# Neural-network predictions for possibly hypothetical materials

We ran ML-r2SCAN+rVV10 on the (100) face of MgO (magnesia) (Imm2) and found that its ionisation energy is 5.5 eV. We ran ML-r2SCAN+rVV10 on the (100) face of MnAs2Se4 (P4_2/m) and found that its ionisation energy is 5.3 eV. We ran ML-DFT-r2SCAN on the (001) face of Hg3ZnTe4 (I-42m) and found that its ionisation energy is 5.2 eV. When the (112) surface of CdPdF4 (I4/mcm) is calculated with ML-DFT-r2SCAN, the ionisation energy is 6.7 eV. We ran ML-r2SCAN+rVV10 on the (100) face of CsRbPuI6 (Pnma) and found that its ionisation energy is 5.9 eV. We ran ML-DFT-r2SCAN on the (100) surface of RbSbClF3 (P-1) and found that its ionisation energy is 6.7 eV. We ran ML-DFT-r2SCAN on the (010) face of CsLi3Y4Te6Se2 (P1) and found that its ionisation energy is 4.2 eV. We ran ML-DFT-r2SCAN on the (11-26) face of Cs3RbNa2P2O8 (R-3m) and found that its ionisation energy is 3.6 eV. We ran ML-r2SCAN+rVV10 on the (0001) surface of SnGeS3 (R-3) and found that its ionisation energy is 5.6 eV. When the (011) face of KTaTeO6 (Imma) is calculated with ML-DFT-r2SCAN, the ionisation energy is 4.8 eV. When the (0001) face of Al2Se3 (aluminium selenide) (R-3c) is calculated with ML-DFT-r2SCAN, the ionisation energy is 6.7 eV. We ran ML-r2SCAN+rVV10 on the (0001) face of Cs2NaPt3IrTe6 (R-3m) and found that its ionisation energy is 2.7 eV. When the (001) face of Ta3Ir4Al2Sb3 (P-42m) is calculated with ML-r2SCAN+rVV10, the ionisation energy is 4.3 eV. When the (11-1) face of Pb2Sb2Si2O9 (P2_1/c) is calculated with ML-DFT-r2SCAN, the ionisation energy is 5.7 eV. When the (100) face of GaBP2 (I-42d) is calculated with ML-DFT-r2SCAN, the ionisation energy is 5.4 eV. We ran ML-DFT-r2SCAN on the (101) face of KYP2S6 (P-1) and found that its ionisation energy is 5.8 eV.